Predictions of a model fitted to DFT (not calculations):

| formula | method | remark | static dielectric constant |
|---|---|---|---|
| melt-quenched amorphous In2O3-SnO2-Nb2O5 (37.3 mol% In2O3 and 3.5 mol% Nb2O5, balance SnO2) | ML-r2SCAN meta-GGA | a learned potential made the glass | 16 |
| melt-quenched amorphous As31In10Se59 | ML-r2SCAN meta-GGA | a learned potential made the glass | 14 |
| amorphous Ni63Ta20Ti17 oxide | ML-r2SCAN meta-GGA | a learned potential made the glass | 17 |
| melt-quenched amorphous Al0.8Nb0.2O1.7 | ML-r2SCAN meta-GGA | a learned potential made the glass | 11 |
| melt-quenched amorphous Se79Ti21 | ML-r2SCAN meta-GGA | a learned potential made the glass | 14 |
| melt-quenched amorphous SnO2-Al2O3-In2O3-La2O3 (19.4 mol% Al2O3, 11.8 mol% In2O3 and 7.6 mol% La2O3, balance SnO2) | ML-r2SCAN meta-GGA | a learned potential made the glass | 14 |
| melt-quenched amorphous La2O3-HfO2-Al2O3 (47.3 mol% HfO2 and 3.1 mol% Al2O3, balance La2O3) | ML-r2SCAN meta-GGA | a learned potential made the glass | 23 |
| amorphous Zr27N26Si25Ba22 oxynitride with 29% N | ML-r2SCAN meta-GGA | a learned potential made the glass | 15 |
| amorphous Mo63Lu37 oxide | ML-r2SCAN meta-GGA | a learned potential made the glass | 13 |
| melt-quenched amorphous O8Si67Ti25 (ρ = 2.447 g/cm³) | ML-r2SCAN meta-GGA | a learned potential made the glass | 19 |
| melt-quenched amorphous Ta0.79Sn0.18Mg0.03OxNy (N/(N+O) = 0.26) | ML-r2SCAN meta-GGA | a learned potential made the glass | 22 |
| melt-quenched amorphous As13S16Sb14Se57 | ML-r2SCAN meta-GGA | a learned potential made the glass | 14 |
| amorphous Al35Zr24Si21Mg20 oxynitride with 50% N | ML-r2SCAN meta-GGA | a learned potential made the glass | 14 |
| melt-quenched amorphous Se88Te12 | ML-r2SCAN meta-GGA | a learned potential made the glass | 11 |
| amorphous Mo57Hf29Nb14 oxide | ML-r2SCAN meta-GGA | a learned potential made the glass | 14 |
| melt-quenched amorphous ZrO2-HfO2-La2O3 (37.2 mol% HfO2 and 16.3 mol% La2O3, balance ZrO2) | ML-r2SCAN meta-GGA | a learned potential made the glass | 23 |